Approximate values from a learned model for materials that may not exist.

At the ML-r2SCAN+rVV10 with HSE06 band edges level, Mo (110) deposited on Li-terminated γ-LiAlO2-type LiAlO2 (101) shows an Ec − EF at the interface of 1.94 eV.